# ML estimates

Task: estimate the ML-r2SCAN on a learned potential's paths result for migration of the Na vacancy in Na2Ru(NO)Cl5·2H2O (P2_1/c) (ion charge: 1, path: the easiest).
Answer: migration barrier 0.48 eV

Task: estimate the ML-r2SCAN on a learned potential's paths result for migration of the Bi vacancy in Au1 Bi1 O3 (Pbcm) (ion charge: 3, path: the easiest).
Answer: migration barrier 2.30 eV

Task: estimate the ML-HSE06 on a learned potential's paths result for migration of the Fe vacancy in Fe2 O3 (Pbcn) (ion charge: 3, path: the easiest).
Answer: migration barrier 1.30 eV

Q: What does ML-HSE06 on a learned potential's paths give for migration of the Ag vacancy in Ag2 Hg2 Mg6 Se11 Si1 (P2_1/c) (ion charge: 1, path: the easiest)?
A: The migration barrier is 0.75 eV.

Q: What does ML-r2SCAN+U on a learned potential's paths give for migration of the Ni vacancy in Cu1 Ni1 O2 (I4_1/amd) (ion charge: 2, path: the easiest)?
A: The migration barrier is 1.43 eV.

Q: What does ML-r2SCAN on a learned potential's paths give for migration of the Sr vacancy in O1 Sr1 (Pm) (ion charge: 2, path: the easiest)?
A: The migration barrier is 1.28 eV.

Task: estimate the ML-HSE06 on a learned potential's paths result for migration of the Ca vacancy in Ca4 O9 Ta2 (P-3c1) (ion charge: 2, path: the easiest).
Answer: migration barrier 0.92 eV

Q: What does ML-r2SCAN on a learned potential's paths give for migration of the Ca vacancy in Au3 Ca4 Cd4 N4 Pd1 (P-3m1) (path: the easiest)?
A: The migration barrier is 1.59 eV.

Q: What does ML-HSE06 on a learned potential's paths give for O migration by the vacancy mechanism in SrHfV2WO11 (Cc) (charge: -2, path: the easiest)?
A: The migration barrier is 0.77 eV.

Task: estimate the ML-r2SCAN on a learned potential's paths result for migration of the Mg vacancy in Bi2 Mg1 O4 (I-42m) (ion charge: 2, path: the easiest).
Answer: migration barrier 1.67 eV

Task: estimate the ML-r2SCAN on a learned potential's paths result for migration of the C vacancy in C1 Co2 W4 (R-3m) (path: the easiest).
Answer: migration barrier 3.22 eV

Task: estimate the ML-r2SCAN on a learned potential's paths result for migration of the Ni vacancy in Ni7 W1 (P-6m2) (path: the easiest).
Answer: migration barrier 1.03 eV

Task: estimate the ML-r2SCAN on a learned potential's paths result for Au migration by the vacancy mechanism in TmAuW2O8 (P2/c) (charge: 1, path: the easiest).
Answer: migration barrier 1.08 eV

Q: What does ML-r2SCAN+U on a learned potential's paths give for Y migration by the vacancy mechanism in Y2Mn2O7 (Fd-3m) (charge: 3, path: the easiest)?
A: The migration barrier is 2.98 eV.

Q: What does ML-r2SCAN on a learned potential's paths give for migration of the Ga vacancy in Ga2 In1 N3 (P6_3mc) (ion charge: 3, path: the easiest)?
A: The migration barrier is 2.23 eV.

Q: What does ML-HSE06 on a learned potential's paths give for migration of the Sn vacancy in As3 Ba1 P1 Sn1 (Pnnm) (ion charge: 1, path: the easiest)?
A: The migration barrier is 1.06 eV.

Task: estimate the ML-r2SCAN on a learned potential's paths result for Te migration by the vacancy mechanism in TiTe2 (P6/mmm) (path: the easiest).
Answer: migration barrier 0.89 eV

Q: What does ML-r2SCAN on a learned potential's paths give for migration of the O vacancy in Ba1 O6 Ti1 W1 (P-31c) (ion charge: -2, path: the easiest)?
A: The migration barrier is 0.99 eV.

Task: estimate the ML-r2SCAN+rVV10 on a learned potential's paths result for S migration by the vacancy mechanism in Sb2Te2S (R-3m) (charge: -2, path: the easiest).
Answer: migration barrier 1.14 eV

Q: What does ML-HSE06 on a learned potential's paths give for migration of the I vacancy in Ba3 Bi1 I3 (I4_132) (ion charge: -1, path: the easiest)?
A: The migration barrier is 1.01 eV.

Q: What does ML-r2SCAN on a learned potential's paths give for Ca_i migration in Au2 Ca3 (R-3) (path: the easiest)?
A: The migration barrier is 0.24 eV.

Q: What does ML-r2SCAN on a learned potential's paths give for migration of the Zn vacancy in C1 N4 Si1 Zn2 (I-4) (ion charge: 2, path: the easiest)?
A: The migration barrier is 0.85 eV.

Task: estimate the ML-r2SCAN on a learned potential's paths result for migration of the O vacancy in wolframite-type GaNbO4 (ion charge: -2, path: the easiest).
Answer: migration barrier 1.19 eV

Task: estimate the ML-r2SCAN on a learned potential's paths result for migration of the O vacancy in C15H9NO2 (P-1) (ion charge: -2, path: the easiest).
Answer: migration barrier 1.13 eV

Q: What does ML-r2SCAN on a learned potential's paths give for migration of the Sr vacancy in Nb4 O15 Sr5 (P-3c1) (ion charge: 2, path: the easiest)?
A: The migration barrier is 0.69 eV.

Q: What does ML-HSE06 on a learned potential's paths give for Dy migration by the vacancy mechanism in DyVO4 (I41/amd) (charge: 3, path: the easiest)?
A: The migration barrier is 2.43 eV.

Q: What does ML-r2SCAN on a learned potential's paths give for migration of the Zn vacancy in Ge1 Zn2 Zr1 (P4/mmm) (path: the easiest)?
A: The migration barrier is 0.66 eV.

Task: estimate the ML-HSE06 on a learned potential's paths result for H_i migration in Cs1 H3 Hg1 (Pm-3m) (ion charge: -1, path: the easiest).
Answer: migration barrier 0.27 eV

Task: estimate the ML-r2SCAN on a learned potential's paths result for migration of the Ge vacancy in Ge5 Rh1 (P-3m1) (path: the easiest).
Answer: migration barrier 0.33 eV

Q: What does ML-r2SCAN+rVV10 on a learned potential's paths give for migration of the S vacancy in ordered Mg0.8Cd0.2Se0.1S0.9 (P3m1) (ion charge: -2, path: the easiest)?
A: The migration barrier is 1.35 eV.

Task: estimate the ML-r2SCAN on a learned potential's paths result for migration of the Cr vacancy in B8 Cr3 Re1 (Pm) (path: the easiest).
Answer: migration barrier 3.74 eV

Q: What does ML-r2SCAN on a learned potential's paths give for N_i migration in B1 La2 N3 (Pmmn) (path: the easiest)?
A: The migration barrier is 1.03 eV.